Estimated by a model fitted to DFT

TmIn₃(110) with a scandium monogermanide (010) overlayer was studied in ML-r2SCAN+rVV10, where its interface separation energy equals 1.6 J m-2.
Within ML-r2SCAN+rVV10, ThGe(100) with an AlTi₄N₃(0001) overlayer is found to have an interface separation energy of 3.1 J m-2.
Within ML-r2SCAN+rVV10, Fe₃Al₂Si₄(001) with a HoHg(110) overlayer is found to have an interface separation energy of 2.7 J m-2.
Within ML-r2SCAN+rVV10, titanium(10-11) with a niobium diselenide (0001) overlayer is found to have an interface separation energy of 3 J m-2.
tin dioxide (101) with a Pt₃Si(110) overlayer was studied in ML-r2SCAN+rVV10 (remark: this method failed a lab check: work of separation), where its interface separation energy equals 2.4 J m-2.
Within ML-r2SCAN+rVV10, lutetium nitride (100) with a titanium nitride (100) overlayer (remark: this method failed a lab check: work of separation) is found to have an interface separation energy of 1.1 J m-2.
aluminum phosphide (110) with a cobalt aluminide (110) overlayer was studied in ML-r2SCAN+rVV10 (remark: this method failed a lab check: work of separation), where its interface separation energy equals 2.2 J m-2.
indium oxide (110) with a lead(110) overlayer was studied in ML-r2SCAN+rVV10 (remark: this method failed a lab check: work of separation), where its interface separation energy equals 1.3 J m-2.
Within ML-r2SCAN+rVV10, copper gallium telluride (110) with a trinickel silicide (110) overlayer (remark: this method failed a lab check: work of separation) is found to have an interface separation energy of 2.5 J m-2.
Within ML-r2SCAN+rVV10, Fm-3m AcH2(111) on P63/mmc Ti(10-10) is found to have an interface separation energy of 2.1 J m-2.
tungsten mononitride (10-10) with a zirconium silicon selenide (001) overlayer was studied in ML-r2SCAN+rVV10, where its interface separation energy equals 0.5 J m-2.
Within ML-r2SCAN+rVV10, neodymium disulfide (100) with a bismuth oxyfluoride (001) overlayer is found to have an interface separation energy of 0.7 J m-2.
Hf₅Te₄(110) with a vanadium phosphide (10-10) overlayer was studied in ML-r2SCAN+rVV10, where its interface separation energy equals 1.2 J m-2.
Within ML-r2SCAN+rVV10, aluminum fluoride (10-14) with an aluminum arsenate (01-12) overlayer is found to have an interface separation energy of 1.3 J m-2.
niobium monoxide (110) with a SrNbO₃(100) overlayer was studied in ML-r2SCAN+rVV10, where its interface separation energy equals 2.6 J m-2.
Within ML-r2SCAN+rVV10, NaRhO₂(0001) with a cadmium germanium arsenide (100) overlayer is found to have an interface separation energy of 0.9 J m-2.
Within ML-r2SCAN+rVV10, RbTmS₂(0001) with a V₃Sn(111) overlayer (remark: this method failed a lab check: work of separation) is found to have an interface separation energy of 0.4 J m-2.
LaMg₂(100) with a ZrPtGe(100) overlayer was studied in ML-r2SCAN+rVV10, where its interface separation energy equals 2.7 J m-2.
cubic cadmium sulfide (100) with a palladium(100) overlayer was studied in ML-r2SCAN+rVV10 (remark: this method failed a lab check: work of separation), where its interface separation energy equals 2.4 J m-2.
ruthenium dioxide (101) with a bismuth(0001) overlayer was studied in ML-r2SCAN+rVV10, where its interface separation energy equals 0.7 J m-2.
Within ML-r2SCAN+rVV10, disilicon dinitride oxide (100) with a molybdenum phosphide (0001) overlayer (remark: this method failed a lab check: work of separation) is found to have an interface separation energy of 3.2 J m-2.
cubic zinc sulfide (111)A with a Ti₂GaN(0001) overlayer was studied in ML-r2SCAN+rVV10 (remark: this method failed a lab check: work of separation), where its interface separation energy equals 2.7 J m-2.
Within ML-r2SCAN+rVV10, Ibam Ti6Ge5(010) on Fm-3m ThN(100) is found to have an interface separation energy of 2.2 J m-2.
Within ML-r2SCAN+rVV10, niobium diboride (11-20) with an YPt₃(100) overlayer is found to have an interface separation energy of 4.5 J m-2.
Within ML-r2SCAN+rVV10, tin monosulfide (100) with a cobalt monoboride (110) overlayer (remark: this method failed a lab check: work of separation) is found to have an interface separation energy of 1.4 J m-2.
cubic cadmium sulfide (110) with a magnesium molybdate (110) overlayer was studied in ML-r2SCAN+rVV10, where its interface separation energy equals 0.4 J m-2.
Ir₂Si(010) with a holmium(0001) overlayer was studied in ML-r2SCAN+rVV10, where its interface separation energy equals 4.4 J m-2.
niobium(100) with a lithium(110) overlayer was studied in ML-r2SCAN+rVV10, where its interface separation energy equals 1.7 J m-2.
hafnium digermanide (010) with a Pd₇Se₂(10-1) overlayer was studied in ML-r2SCAN+rVV10, where its interface separation energy equals 3.2 J m-2.
Within ML-r2SCAN+rVV10, gallium(II) sulfide (0001) with a TmMg(110) overlayer (remark: this method failed a lab check: work of separation) is found to have an interface separation energy of 1.2 J m-2.
Within ML-r2SCAN+rVV10, iron diarsenide (101) with an AlInAs₂(100) [zincblende (110)] overlayer is found to have an interface separation energy of 1.4 J m-2.
I4/mmm MoSi2(101) on P4/nmm LaOCl(001) was studied in ML-r2SCAN+rVV10 (remark: this method failed a lab check: work of separation), where its interface separation energy equals 0.3 J m-2.